Compound & Space group & Functional & Rms Fermi velocity [×10⁵ m/s] \\
\hline
orthorhombic AgZnAl6 & Amm2 & ML-r²SCAN & 13.0 \\